Output of a DFT surrogate (not simulated directly):

In$_{0.875}$Ga$_{0.125}$As–In$_{0.6875}$Al$_{0.1875}$Ga$_{0.125}$As$_{0.75}$Sb$_{0.25}$ heterointerface, pseudomorphic on In$_{0.75}$Al$_{0.25}$As(001) | ML-HSE06 + SOC (remark: this method failed a lab check) | hole barrier from the first layer into the second: -0.18 eV
In$_{0.5}$Ga$_{0.5}$As–InAs heterointerface, pseudomorphic on In$_{0.375}$Al$_{0.625}$As(001) | ML-HSE06 + SOC (remark: this method failed a lab check) | hole barrier from the first layer into the second: -0.17 eV
InAs–Hg$_{0.5}$Mg$_{0.5}$Se$_{0.625}$Te$_{0.375}$ heterointerface, pseudomorphic on CdS$_{0.4375}$Te$_{0.5625}$(001) | ML-HSE06 + SOC (remark: this method failed a lab check) | hole barrier from the first layer into the second: 0.47 eV
In0.5625Al0.4375As/Cd0.9375Mg0.0625Se on GaAs0.3125Sb0.6875(110) | ML-HSE06 + SOC (remark: this method failed a lab check) | hole barrier from the first layer into the second: 0.63 eV